Values estimated by a neural network for possibly hypothetical materials (not calculations).

With ML-r2SCAN, against HSE06's band edges, we obtain for Li_i in ScF3 (Pnma) a deepest defect energy level (above the VBM or below the CBM, whichever is closer) of 1.14 eV. Calculations on Zn_In in ordered In0.75Al0.25P (P-43m) (growth conditions giving the lowest defect formation energy) with ML-r2SCAN with HSE06 band edges (remark: further charges may be stable) yield an E_f(q = 0, EF = E_VBM) of 1.12 eV. Calculations on Pa4IrRh3Pb8O24 (C2/m) with ML-r2SCAN + spin-orbit coupling yield a r²SCAN energy gap with spin-orbit interaction of 0.74 eV. With ML-r2SCAN shifted to the HSE06 gap, we obtain for Cs2Ti(NO3)6 (Pbam) a predicted absorption onset energy minus bandgap of 0.061 eV.